Estimates from a network trained on simulations

With ML-r2SCAN+rVV10 with HSE06 band edges, we obtain for the hexagonal Na₃Sb(101̄0)/ferroelectric orthorhombic HfO₂(100) heterojunction a VBO (Na₃Sb relative to HfO₂) of 4.34 eV. With ML-r2SCAN+rVV10 with HSE06 band edges, we obtain for P41212 SiO2(001) on Fm-3m NaI(100) a VBO (SiO₂ relative to NaI) of -2.96 eV. With ML-r2SCAN+rVV10 with HSE06 band edges, we obtain for the cubic Mg₂Ge(111)/cubic AlSb(111)B heterojunction a VBO (Mg₂Ge relative to AlSb) of 0.23 eV. Calculations on the orthorhombic PrScO₃(100)/hexagonal MoS₂(0001) heterojunction with ML-r2SCAN+rVV10 with HSE06 band edges (remark: 4f levels left out) yield a VBO (PrScO₃ relative to MoS₂) of -1.30 eV. Calculations on the cubic NaCl(100)/SnSe(100) [Pnma] heterojunction with ML-r2SCAN+rVV10 with HSE06 band edges yield a VBO (NaCl relative to SnSe) of -2.97 eV. Calculations on I4/m Ga2Te5(100) on P63/mmc WSe2(0001) with ML-r2SCAN+rVV10 with HSE06 band edges yield a VBO (Ga₂Te₅ relative to WSe₂) of -0.80 eV. Calculations on the rhombohedral KHoS₂(0001)/hexagonal BeO(101̄0) heterojunction with ML-r2SCAN+rVV10 with HSE06 band edges (remark: 4f levels left out) yield a VBO (KHoS₂ relative to BeO) of 6.05 eV. With ML-r2SCAN+rVV10 with HSE06 band edges, we obtain for the tetragonal CuGaS₂(110)/cubic HfPdSn(110) heterojunction a VBO (CuGaS₂ relative to HfPdSn) of -0.78 eV. Calculations on Fm-3m MgSe(100) on Ibam SiSe2(110) with ML-r2SCAN+rVV10 with HSE06 band edges yield a VBO (MgSe relative to SiSe₂) of 1.15 eV. With ML-r2SCAN+rVV10 with HSE06 band edges, we obtain for the orthorhombic CsS(011)/rhombohedral Al₂O₃(011̄2) heterojunction a VBO (CsS relative to Al₂O₃) of 3.48 eV. Calculations on the hexagonal InN(101̄0)/cubic C(111) heterojunction with ML-r2SCAN+rVV10 with HSE06 band edges yield a VBO (InN relative to C) of 0.36 eV. Calculations on the orthorhombic SrCaGe(001)/trigonal TiS₂(0001) heterojunction with ML-r2SCAN+rVV10 with HSE06 band edges yield a VBO (SrCaGe relative to TiS₂) of 0.15 eV.